These calculated values have been blurred a little, so none is exact.

The approximate r²SCAN+rVV10 with HSE06 band edges value of the p-type barrier height for a film of α-Pt2Si (112) on rhombohedral MoS2 (0001) (remark: this method failed a lab check: a barrier's change between two metals on one substrate) is about 1.12 eV.
We consider HfW on amorphous SiO2 (remark: a learned potential made the glass; doubtful), for which the approximate r²SCAN with HSE06 band edges p-type barrier height is 5.2 eV.
Checked the approximate r²SCAN+rVV10 with HSE06 band edges p-type barrier height for a film of orthorhombic Pd3Te2 (010) on cubic BaSnO3 (110) (remark: this method failed a lab check: a barrier's change between two metals on one substrate) and got 2.45 eV.
At the approximate r²SCAN+rVV10 with HSE06 band edges level, the p-type barrier height for a film of tetragonal Zr2Si (001) on monazite NdPO4 (001) (remark: this method failed a lab check: a barrier's change between two metals on one substrate; 4f levels left out) is about 5.7 eV.
Estimated p-type barrier height for Pm-3m LiTl(100) on Pbca PdS2(001) (remark: this method failed a lab check: a barrier's change between two metals on one substrate) (approximate r²SCAN+rVV10 with HSE06 band edges): about 0.66 eV.
The value we adopt for the approximate r²SCAN+rVV10 with HSE06 band edges p-type barrier height of a film of fcc Pt (100) on tetragonal Ca4As2O (001) (remark: this method failed a lab check: a barrier's change between two metals on one substrate) is 1.4 eV.
[approximate r²SCAN+rVV10 with HSE06 band edges] The p-type barrier height for monolayer MoSSe (S side down) on HfTe2 (remark: this method failed a lab check: a barrier's change between two contacts, against spectra) is 1.90 eV.
For a film of hexagonal Mg (0001) on trigonal Ge2Sb2Te5 (0001) (remark: this method failed a lab check: a barrier's change between two metals on one substrate), we find the approximate r²SCAN+rVV10 with HSE06 band edges p-type barrier height to be 0.30 eV.
